Surrogate-model predictions

Compound & Space group & System & Method & Result \\
\hline
2H-WS2 & P63/mmc & Fe on W's site next to Ta on W's site & ML-predicted hybrid DFT (HSE06) & pairing energy (neutral defects, positive means attraction) -0.06 eV \\
GaN (gallium nitride) & - & potassium-on-gallium substitution complexed with a cadmium-on-gallium substitution (K$_\text{Ga}$–Cd$_\text{Ga}$) & ML-estimated hybrid DFT (HSE06) & pairing energy (Cd$_\text{Ga}^{×}$ + K$_\text{Ga}^{•}$ -> (Cd$_\text{Ga}$-K$_\text{Ga}$)$^{•}$, positive means attraction) 0.73 eV \\
4H-silicon carbide & - & platinum-on-silicon substitution complexed with a carbon-on-silicon antisite defect (Pt$_\text{Si}$–C$_\text{Si}$) & ML-estimated hybrid DFT (HSE06) & pairing energy (C$_\text{Si}^{×}$ + Pt$_\text{Si}^{×}$ -> (C$_\text{Si}$-Pt$_\text{Si}$)$^{×}$, positive means attraction) 0.42 eV \\
monoclinic hafnium oxide & P2$_1$/c, No. 14 & tungsten-on-hafnium substitution complexed with a copper-on-hafnium substitution (W$_\text{Hf}$–Cu$_\text{Hf}$) & ML-predicted hybrid DFT (HSE06) & pairing energy (Cu$_\text{Hf}^{×}$ + W$_\text{Hf}^{••}$ -> (Cu$_\text{Hf}$-W$_\text{Hf}$)$^{••}$, positive means attraction) 0.4 eV \\
monoclinic ZrO2 & P21/c & P on O's site next to interstitial H & surrogate hybrid DFT (HSE06) & pairing energy (P$_\text{O}^{•}$ + H$_\text{i}^{•}$ -> (P$_\text{O}$-H$_\text{i}$)$^{••}$, positive means attraction) 0.75 eV \\
2H-molybdenum disulfide & P6$_3$/mmc, No. 194 & yttrium-on-molybdenum substitution complexed with a rhenium-on-molybdenum substitution (Y$_\text{Mo}$–Re$_\text{Mo}$) & ML-estimated hybrid DFT (HSE06) & pairing energy (Re$_\text{Mo}^{•}$ + Y$_\text{Mo}$′′ -> (Re$_\text{Mo}$-Y$_\text{Mo}$)′, positive means attraction) 0.97 eV \\
h-boron nitride & - & lithium interstitial complexed with a chromium interstitial (Li$_\text{i}$–Cr$_\text{i}$) & surrogate hybrid DFT (HSE06) & pairing energy (Cr$_\text{i}^{•}$ + Li$_\text{i}^{•}$ -> (Cr$_\text{i}$-Li$_\text{i}$)$^{••}$, positive means attraction) -0.7 eV \\
zinc-blende SiGe & F-43m & In on Ge's site next to interstitial Cu, an ordered alloy & ML-hybrid DFT (HSE06) & pairing energy (Fermi energy at mid-gap, positive means attraction) 0.51 eV \\
MgO & Fm-3m & C on Mg's site next to interstitial Na & ML-hybrid DFT (HSE06) & pairing energy (C$_\text{Mg}^{×}$ + Na$_\text{i}^{•}$ -> (C$_\text{Mg}$-Na$_\text{i}$)$^{•}$, positive means attraction) 0.79 eV \\
bixbyite indium oxide & Ia-3, No. 206 & hydrogen interstitial complexed with an iron-on-indium substitution (H$_\text{i}$–Fe$_\text{In}$) & surrogate hybrid DFT (HSE06) & pairing energy (Fermi energy at the conduction band edge, positive means attraction) 0.79 eV \\
rhombohedral LaAlO3 & R-3c & K on La's site next to interstitial Cu & ML-hybrid DFT (HSE06) & pairing energy (K$_\text{La}$′ + Cu$_\text{i}^{••}$ -> (K$_\text{La}$-Cu$_\text{i}$)$^{•}$, positive means attraction) 1.22 eV \\
α-quartz silica & P3$_2$21, No. 154 & iodine-on-oxygen substitution complexed with a germanium-on-silicon substitution (I$_\text{O}$–Ge$_\text{Si}$) & estimated hybrid DFT (HSE06) & pairing energy (Ge$_\text{Si}^{×}$ + I$_\text{O}^{×}$ -> (Ge$_\text{Si}$-I$_\text{O}$)$^{×}$, positive means attraction) 1.37 eV \\
GaAs (gallium arsenide) & - & tungsten-on-gallium substitution complexed with an arsenic-on-gallium antisite defect (W$_\text{Ga}$–As$_\text{Ga}$) & ML-estimated hybrid DFT (HSE06) & pairing energy (As$_\text{Ga}^{••}$ + W$_\text{Ga}^{•}$ -> (As$_\text{Ga}$-W$_\text{Ga}$)$^{•••}$, positive means attraction) -0.29 eV \\
InGaZnO4 & P2/m & Sc on Ga's site next to interstitial F, an ordered alloy & ML-hybrid DFT (HSE06) & pairing energy (Fermi energy at mid-gap, positive means attraction) 0.49 eV \\
monoclinic HfZrO$_4$ (HZO) & Pc, No. 7 & zirconium vacancy defect complexed with an antimony-on-hafnium substitution (Vac$_\text{Zr}$–Sb$_\text{Hf}$), an ordered alloy & estimated hybrid DFT (HSE06) & pairing energy (Sb$_\text{Hf}^{•}$ + Vac$_\text{Zr}$′′′′ -> (Sb$_\text{Hf}$-Vac$_\text{Zr}$)′′′, positive means attraction) 1.04 eV \\
alpha-Al2O3 & R-3c & Be on Al's site next to Ti on Al's site & ML-hybrid DFT (HSE06) & pairing energy (Be$_\text{Al}^{•}$ + Ti$_\text{Al}^{•}$ -> (Be$_\text{Al}$-Ti$_\text{Al}$)$^{••}$, positive means attraction) -0.06 eV \\
c-boron arsenide & - & tellurium-on-arsenic substitution complexed with a beryllium-on-boron substitution (Te$_\text{As}$–Be$_\text{B}$) & ML-hybrid DFT (HSE06) & pairing energy (Fermi energy at mid-gap, positive means attraction) 0.77 eV \\
tetragonal SrTiO3 & I4/mcm & B on Ti's site next to Sc on Ti's site & ML-predicted hybrid DFT (HSE06) & pairing energy (B$_\text{Ti}$′ + Sc$_\text{Ti}$′ -> (B$_\text{Ti}$-Sc$_\text{Ti}$)′′, positive means attraction) -0.06 eV \\
hexagonal lanthanum oxide & P-3m1, No. 164 & magnesium-on-lanthanum substitution complexed with a germanium-on-lanthanum substitution (Mg$_\text{La}$–Ge$_\text{La}$) & ML-estimated hybrid DFT (HSE06) & pairing energy (neutral defects, positive means attraction) 3.65 eV \\
2H-tungsten diselenide & - & tantalum-on-tungsten substitution complexed with a silicon-on-tungsten substitution (Ta$_\text{W}$–Si$_\text{W}$) & surrogate hybrid DFT (HSE06) & pairing energy (Si$_\text{W}$′′ + Ta$_\text{W}$′ -> (Si$_\text{W}$-Ta$_\text{W}$)′′′, positive means attraction) -0.89 eV \\
β-Ga2O3 & C2/m & In on Ga's site next to interstitial C & estimated hybrid DFT (HSE06) & pairing energy (In$_\text{Ga}^{×}$ + C$_\text{i}^{•}$ -> (In$_\text{Ga}$-C$_\text{i}$)$^{•}$, positive means attraction) -0.07 eV \\
zinc-blende CdTe & F-43m & interstitial H next to interstitial Mn & surrogate hybrid DFT (HSE06) & pairing energy (Fermi energy at the valence band edge, positive means attraction) -0.36 eV \\
rutile tin dioxide & - & phosphorus-on-oxygen substitution complexed with a chlorine-on-oxygen substitution (P$_\text{O}$–Cl$_\text{O}$) & estimated hybrid DFT (HSE06) & pairing energy (Fermi energy at mid-gap, positive means attraction) -0.1 eV \\
beta-silicon nitride & - & potassium interstitial complexed with a phosphorus-on-nitrogen substitution (K$_\text{i}$–P$_\text{N}$) & ML-hybrid DFT (HSE06) & pairing energy (neutral defects, positive means attraction) 0.94 eV \\
C & Fd-3m & Sn on C's site next to interstitial Co & estimated hybrid DFT (HSE06) & pairing energy (Sn$_\text{C}^{×}$ + Co$_\text{i}^{×}$ -> (Sn$_\text{C}$-Co$_\text{i}$)$^{×}$, positive means attraction) 0.3 eV \\
alpha-quartz germanium dioxide & - & germanium divacancy (Vac$_\text{Ge}$–Vac$_\text{Ge}$) & ML-estimated hybrid DFT (HSE06) & pairing energy (Vac$_\text{Ge}$′ + Vac$_\text{Ge}^{×}$ -> (Vac$_\text{Ge}$-Vac$_\text{Ge}$)′, positive means attraction) 2.45 eV \\
AlN (aluminum nitride) & - & yttrium-on-aluminum substitution complexed with a phosphorus-on-nitrogen substitution (Y$_\text{Al}$–P$_\text{N}$) & ML-estimated hybrid DFT (HSE06) & pairing energy (P$_\text{N}^{×}$ + Y$_\text{Al}^{×}$ -> (P$_\text{N}$-Y$_\text{Al}$)$^{×}$, positive means attraction) -0.26 eV \\
CuAu-type As$_2$GaIn & - & zinc-on-gallium substitution complexed with a strontium-on-gallium substitution (Zn$_\text{Ga}$–Sr$_\text{Ga}$), an ordered alloy & surrogate hybrid DFT (HSE06) & pairing energy (Sr$_\text{Ga}^{×}$ + Zn$_\text{Ga}$′ + h⁺ -> (Sr$_\text{Ga}$-Zn$_\text{Ga}$)$^{×}$, positive means attraction) 0.24 eV \\
ZnSe (zinc selenide) & - & lithium-on-zinc substitution complexed with a carbon-on-selenium substitution (Li$_\text{Zn}$–C$_\text{Se}$) & ML-estimated hybrid DFT (HSE06) & pairing energy (C$_\text{Se}$′ + Li$_\text{Zn}$′ -> (C$_\text{Se}$-Li$_\text{Zn}$)′′, positive means attraction) -0.25 eV \\
tetragonal HfSiO$_4$ (hafnium silicate) & I4$_1$/amd, No. 141 & magnesium-on-silicon substitution complexed with a boron-on-silicon substitution (Mg$_\text{Si}$–B$_\text{Si}$) & ML-estimated hybrid DFT (HSE06) & pairing energy (B$_\text{Si}$′ + Mg$_\text{Si}^{×}$ -> (B$_\text{Si}$-Mg$_\text{Si}$)′, positive means attraction) 1.1 eV \\
alpha-tin monoxide & P4/nmm, No. 129 & silicon-on-tin substitution complexed with a lithium-on-tin substitution (Si$_\text{Sn}$–Li$_\text{Sn}$) & ML-estimated hybrid DFT (HSE06) & pairing energy (Li$_\text{Sn}$′ + Si$_\text{Sn}^{×}$ -> (Li$_\text{Sn}$-Si$_\text{Sn}$)′, positive means attraction) 0.12 eV \\
Si (silicon) & - & hydrogen interstitial complexed with a chlorine interstitial (H$_\text{i}$–Cl$_\text{i}$) & ML-hybrid DFT (HSE06) & pairing energy (Fermi energy at the valence band edge, positive means attraction) 0.13 eV \\